Estimated by a model fitted to DFT

surrogate r2SCAN+rVV10 run on RbF(100) grown on NaErS₂(0001) finished: work per unit area to separate the interface into two free surfaces = 0.51 J/m2